Surrogate-model predictions

{"formula": "monoclinic HfO2", "sg": "P21/c", "case": "B on Hf's site next to Mn on Hf's site", "xc": "ML-DFT-HSE06", "binding energy (positive if they attract) (B_Hf(+1) + Mn_Hf(+2) → B_Hf–Mn_Hf(+3)) [eV]": 0.48}
{"formula": "2H-molybdenum(IV) sulfide", "case": "W_{Mo}–Ni_{Mo}", "xc": "ML-predicted DFT-HSE06", "binding energy (positive if they attract) (Ni_Mo(0) + W_Mo(0) → Ni_Mo–W_Mo(0)) [eV]": -0.15}
{"formula": "CuAu-I ordered InGaAs2", "sg": "P-4m2", "case": "v_{As}–Zr_{Ga}, alloy in an ordered configuration", "xc": "ML-DFT-HSE06", "binding energy (positive if they attract) (Zr_Ga(+1) + v_As(+1) + 2 e⁻ → Zr_Ga–v_As(0)) [eV]": 0.31}
{"formula": "HfZrO4 (hafnium zirconate)", "sg": "Pc", "case": "Mn_{Zr}–La_{Zr}, alloy in an ordered configuration", "xc": "estimated DFT-HSE06", "binding energy (positive if they attract) (La_Zr(0) + Mn_Zr(+1) → La_Zr–Mn_Zr(+1)) [eV]": 0.58}
{"formula": "rutile stannic oxide", "case": "Cl_{i}–C_{O}", "xc": "ML-estimated DFT-HSE06", "binding energy (positive if they attract) (between neutral defects) [eV]": 2.17}
{"formula": "sapphire (aluminium oxide)", "case": "As_{Al}–Ag_{Al}", "xc": "surrogate DFT-HSE06", "binding energy (positive if they attract) (Ag_Al(-2) + As_Al(0) → Ag_Al–As_Al(-2)) [eV]": 0.27}
{"formula": "cubic boron monoarsenide", "sg": "F-43m", "case": "Cl_{i}–Sr_{B}", "xc": "ML-estimated DFT-HSE06", "binding energy (positive if they attract) (Sr_B(-1) + Cl_i(-1) → Sr_B–Cl_i(-2)) [eV]": 0.19}
{"formula": "cubic cerium(IV) oxide", "case": "defect pair of interstitial vanadium and Ce-site Ti", "xc": "ML-estimated DFT-HSE06", "binding energy (positive if they attract) (Ti_Ce(0) + vanadium_i(+2) → Ti_Ce–vanadium_i(+2)) [eV]": 1.05}
{"formula": "zinc-blende GaP", "sg": "F-43m", "case": "K on Ga's site next to interstitial Na", "xc": "surrogate DFT-HSE06", "binding energy (positive if they attract) (K_Ga(-2) + Na_i(+1) → K_Ga–Na_i(-1)) [eV]": 0.99}
{"formula": "GaN (gallium(III) nitride)", "case": "K_{i}–Ta_{Ga}", "xc": "ML-predicted DFT-HSE06", "binding energy (positive if they attract) (Ta_Ga(+1) + K_i(+1) → Ta_Ga–K_i(+2)) [eV]": -0.27}
{"formula": "AlN (aluminium nitride)", "case": "Cl_{i}–Sn_{Al}", "xc": "estimated DFT-HSE06", "binding energy (positive if they attract) (Sn_Al(+1) + Cl_i(+1) → Sn_Al–Cl_i(+2)) [eV]": -0.6}
{"formula": "ZnO (zinc(II) oxide)", "case": "N_{O}–F_{O}", "xc": "ML-predicted DFT-HSE06", "binding energy (positive if they attract) (between neutral defects) [eV]": 1.72}